Machine-learning estimates, not calculations

P6/mmm HfB2(10-11) on Fd-3m TiW(100) [bcc (100)] by surrogate r²SCAN+rVV10 -> ideal work of separation (W_sep) 4.3 J m⁻²
Fm-3m HfO2(111) on I4/mmm K2UO4(001) by surrogate r²SCAN+rVV10 -> ideal work of separation (W_sep) 0.4 J m⁻²